Estimates for ideal, clean interfaces

{"compound": "orthorhombic TiSi(210) with a trigonal Ti3O(10-10) overlayer", "method": "ML-estimated r2SCAN+rVV10", "ideal work of separation [J/m²]": 3.22}
{"compound": "orthorhombic BiInO3(100) with a tetragonal SrZnF4(001) overlayer", "method": "ML-estimated r2SCAN+rVV10", "ideal work of separation [J/m²]": 1.13}
{"compound": "W(111) [Im-3m] with a tetragonal Zr5Te4(110) overlayer", "method": "ML-estimated r2SCAN+rVV10", "ideal work of separation [J/m²]": 2.13}
{"compound": "orthorhombic CdP2(010) with a cubic Au(111) overlayer", "method": "ML-estimated r2SCAN+rVV10", "remark": "this method failed a lab check: work of separation", "ideal work of separation [J/m²]": 0.96}
{"compound": "cubic SrS(100) with an orthorhombic ZrSi(010) overlayer", "method": "ML-estimated r2SCAN+rVV10", "remark": "this method failed a lab check: work of separation", "ideal work of separation [J/m²]": 0.49}
{"compound": "tetragonal In(101) with a cubic ThP(100) overlayer", "method": "ML-estimated r2SCAN+rVV10", "ideal work of separation [J/m²]": 1.2}
{"compound": "cubic ThO2(111) with a monoclinic Ag2SiS3(10-1) overlayer", "method": "ML-estimated r2SCAN+rVV10", "ideal work of separation [J/m²]": 0.48}
{"compound": "Fm-3m Au(100) on R-3m KDyS2(0001)", "method": "ML-estimated r2SCAN+rVV10", "remark": "this method failed a lab check: work of separation", "ideal work of separation [J/m²]": 0.39}
{"compound": "cubic VFeSb(100) with a cubic Cu(111) overlayer", "method": "ML-estimated r2SCAN+rVV10", "remark": "this method failed a lab check: work of separation", "ideal work of separation [J/m²]": 2.56}
{"compound": "cubic Na2Te(110) with a hexagonal Ru(10-10) overlayer", "method": "ML-estimated r2SCAN+rVV10", "remark": "this method failed a lab check: work of separation", "ideal work of separation [J/m²]": 1.49}
{"compound": "Al(001) deposited on TaN(10−10) (tungsten carbide structure)", "method": "ML-estimated r2SCAN+rVV10", "remark": "this method has passed no lab check, and failed one on pairs that react", "ideal work of separation [J/m²]": 2}
{"compound": "rhombohedral GeSb2Te4(0001) with an orthorhombic FeAl6(001) overlayer", "method": "ML-estimated r2SCAN+rVV10", "remark": "this method failed a lab check: work of separation", "ideal work of separation [J/m²]": 1}